Surrogate-model predictions for materials that may not exist

| crystal | symmetry | system | method | result |
|---|---|---|---|---|
| Ge3Hf4Ta | I4/mcm, no. 140 | (211)-oriented surface | ML-RPBE | DFT-RPBE adsorption energy E_ads of H -1.10 eV |
| Ti2NiC | P63/mmc | (10-10) surface | ML-RPBE | DFT-RPBE adsorption energy E_ads of S -2.72 eV |